README: all listed values are machine-learned estimates of what the stated method would give and should not be cited as calculations or measurements. Some random noise has been added.

The predicted work of separation for a layer of Sn(100) on a substrate of ruthenium diboride-type OsB₂(210) with chlorine at an areal density of 5.0 nm^-2 sandwiched between them (remark: this method has passed no lab check, and failed one on pairs that react), using ML-estimated r2SCAN+rVV10, is 0.6 J m-2.
At the ML-estimated r²SCAN level, the interface segregation energy (referenced to the dopant inside the semiconductor, negative if the best interface site attracts it) for one molybdenum atom in an interstitial position placed at the Pd (fcc)-on-SiGe(110) interface (remark: an idealized interface) is -2.3 eV.
For the Pb(111)/TaN(101̄0) (tungsten carbide type) interface after the addition of nitrogen at 3.0 atoms per nm² (remark: not checked against measurements), the ML-estimated r²SCAN relaxed separation work is 0.98 J m-2.
Based on ML-estimated r²SCAN, the interface segregation energy for gallium at a site normally held by Si at the amorphous Dy₀.₆Hf₀.₄O₁.₇/SiGe₃(001) interface (remark: an idealized interface; a learned potential made the glass) is estimated at about -0.4 eV.
